Values estimated by a neural network for real and hypothetical materials:

compound & space group & method & interband part of Im ε(ω) at a photon energy of 3 eV \\
\hline
Ni3Rh3Ga2 & #150 & ML-r²SCAN & 13.0 \\
Pd4Au3Sn & Imma & ML-r²SCAN & 9.6 \\
LaBeAl & Pnma & ML-r²SCAN & 13.1 \\
Mg8Pt2F & #12 & ML-r²SCAN & 6.98 \\
Mg5Sn2 & Ibam & ML-r²SCAN & 14.3 \\
Mg3Rh2Ga9 & #71 & ML-r²SCAN & 19.5 \\
Ba3Sr6Hf2Si12Po4Rh3 & #38 & ML-r²SCAN & 11.2 \\
Mg2Pd3Au3 & Pmmm & ML-r²SCAN & 10.5 \\
Cu2InS3 & Imm2 & ML-r²SCAN+rVV10 & 2.09 \\
LaPdCuGe2 & #119 & ML-r²SCAN & 10.2 \\
MgCaAgZn & #216 & ML-r²SCAN & 4.67 \\
BaZr2Zn3 & #123 & ML-r²SCAN & 12.3 \\
LiIr4Y & #216 & ML-r²SCAN & 13.1 \\
Ca2Ag3Ge2 & #12 & ML-r²SCAN & 10.1 \\
LaPdCdV2 & Imm2 & ML-r²SCAN & 13.7 \\
RbCu4N3 & #123 & ML-r²SCAN & 3.36 \\
V4AuGaC2 & #47 & ML-r²SCAN & 14.2 \\
Sr5Hf6Nb3P9N3 & P1 & ML-r²SCAN & 10.4 \\
Mg9Zn3Te4Rh2 & #164 & ML-r²SCAN & 13.4 \\
Ni9Ir2Os4Rh9 & P-6 & ML-r²SCAN & 18.8 \\
CdNi2S3 & P-3m1 & ML-r²SCAN & 9.8 \\
YZrCo2 & #123 & ML-r²SCAN & 16.7 \\
Sr2AlRh3As4 & #115 & ML-r²SCAN & 7.34 \\
Ag3Co & #194 & ML-r²SCAN & 6.98 \\
Y2Al4Cu3PdPt4 & #115 & ML-r²SCAN & 8.1 \\
CsMo3Te3 & #176 & ML-r²SCAN+rVV10 & 13.6 \\
Zn5Al2 & P4/mbm & ML-r²SCAN & 8.9 \\
Y8AsSb3Se4 & #166 & ML-r²SCAN & 7.68 \\
Sr2Al2Ge3 & C2/m & ML-r²SCAN & 15.7 \\
Sr2CuTe & #63 & ML-r²SCAN+rVV10 & 5.34 \\
LiAlSi & #129 & ML-r²SCAN & 27.5 \\
Mg6Zn2Al & #71 & ML-r²SCAN & 5.15 \\